Machine-learning estimates, not calculations

hexagonal close-packed Lu(10-11) on an orthorhombic SrGd2O4(001) substrate | surrogate r²SCAN+rVV10 (remark: this method failed a lab check: work of separation) | work of separation: 2.21 J/m^2
Na(110) on CoSi(110) (FeSi structure) | surrogate r²SCAN+rVV10 (remark: this method has passed no lab check, and failed one on pairs that react) | work of separation: 1.5 J/m^2
monoclinic HfTe3(001) on a tetragonal LaCuOSe(102) substrate | surrogate r²SCAN+rVV10 (remark: this method failed a lab check: work of separation) | work of separation: 0.58 J/m^2
tetragonal Mo3B2(110) on a hexagonal Zr(0001) substrate | surrogate r²SCAN+rVV10 | work of separation: 5.86 J/m^2
Ca(001) on YTaO4(010) (M′-fergusonite structure) | surrogate r²SCAN+rVV10 (remark: this method failed a lab check: a work of adhesion's change between two substrates) | work of separation: 1.05 J/m^2
tetragonal Ta2B(001) on a hexagonal CuScO2(11-22) substrate | surrogate r²SCAN+rVV10 (remark: this method failed a lab check: work of separation) | work of separation: 2.98 J/m^2
cubic RuAl(100) on a tetragonal KGa3(112) substrate | surrogate r²SCAN+rVV10 (remark: this method failed a lab check: work of separation) | work of separation: 3.7 J/m^2
L12 Ni3Si(111) on an α-CaF2(111) substrate | surrogate r²SCAN+rVV10 (remark: this method failed a lab check: work of separation) | work of separation: 0.48 J/m^2
P63/mmc Nb2AlC(0001) on Fd-3m PrMg2(111) | surrogate r²SCAN+rVV10 | work of separation: 2.91 J/m^2
orthorhombic TiGe2(010) on a hexagonal LaGa2(0001) substrate | surrogate r²SCAN+rVV10 | work of separation: 2.3 J/m^2
Y(0001) on VB(111) (CrB structure) | surrogate r²SCAN+rVV10 (remark: this method has passed no lab check, and failed one on pairs that react) | work of separation: 3.52 J/m^2
body-centered cubic W(111) on a cubic BaS(100) substrate | surrogate r²SCAN+rVV10 (remark: this method failed a lab check: work of separation) | work of separation: 1.27 J/m^2
monoclinic MoO2(010) on an orthorhombic Bi2MoO6(120) substrate | surrogate r²SCAN+rVV10 (remark: this method failed a lab check: work of separation) | work of separation: 1.71 J/m^2
Ce(111) on N-ended Ta2N(0001) (ε-Fe2N structure) | surrogate r²SCAN+rVV10 (remark: this method has passed no lab check, and failed one on pairs that react) | work of separation: 3.49 J/m^2
hexagonal ScTe(10-10) on a cubic Li2S(111) substrate | surrogate r²SCAN+rVV10 (remark: this method failed a lab check: work of separation) | work of separation: 0.18 J/m^2
fcc Cu(100) on an orthorhombic Pd3S(001) substrate | surrogate r²SCAN+rVV10 | work of separation: 2.98 J/m^2